Predictions of a model fitted to DFT for real and hypothetical materials:

S8H23Cl2N3V in Cc
functional: ML-r2SCAN+rVV10 shifted to the HSE06 gap
E_onset (direct absorption, α = 1/μm): 4.54 eV

potassium scandium titanium telluride K3Sc2TiTe6 in C2/m, at 300 kelvin
functional: ML-r2SCAN meta-GGA
heat-capacity-weighted anharmonic linewidth (% of frequency): 2.09

RhAg2Cu6Mn6O18 in R-3
functional: ML-r2SCAN+U
bulk modulus (K): 169 GPa

indium selenide In15Se19 in R-3c
functional: ML-r2SCAN meta-GGA
11 component of the elastic stiffness tensor in Voigt notation: 72 GPa

intermetallic TaPtOsIr in Pmmm, v_{Os}[0], Os-rich growth conditions
functional: ML-r2SCAN meta-GGA
change in net magnetic moment: 0.00 μ_B

cesium molybdenum oxide Cs2Mo4O13 in R3
functional: ML-r2SCAN+U
normalized volume derivative of the magnetic moment, (V/M)(dM/dV): 0.01

yttrium actinium gallium nitride YAcGaN3 in C2/c
functional: ML-r2SCAN meta-GGA
electronic band gap at the r2SCAN level without SOC: 2.17 eV

Ni5VBi6O24 in P212121
functional: ML-r2SCAN+U
normalized volume derivative of the magnetic moment, (V/M)(dM/dV): 0.42